{"compound": "Fe3Sn on diamond(110)", "method": "ML-r2SCAN meta-GGA", "interface energy [J/m²]": 4.5}
{"compound": "GaN(000-1) with a ScIr overlayer", "method": "ML-r2SCAN meta-GGA", "interface energy [J/m²]": 1.4}
{"compound": "Si(110) with a NbS overlayer, with Te segregation", "method": "ML-r2SCAN meta-GGA", "interface energy [J/m²]": 0.7}
{"compound": "Ta5Si3 on InGaAs2(110)", "method": "ML-r2SCAN meta-GGA", "interface energy [J/m²]": 1.4}
{"compound": "NiAs2 on ZnO(10-10)", "method": "ML-r2SCAN meta-GGA", "interface energy [J/m²]": 1.5}
{"compound": "VIr on GaAs(001)", "method": "ML-r2SCAN meta-GGA", "interface energy [J/m²]": 1.2}
{"compound": "Ge(001) with a TaPt3 overlayer", "method": "ML-r2SCAN meta-GGA", "interface energy [J/m²]": 0.8}
{"compound": "AlGaN2(0001) with a SrSi overlayer", "method": "ML-r2SCAN meta-GGA", "interface energy [J/m²]": 1.0}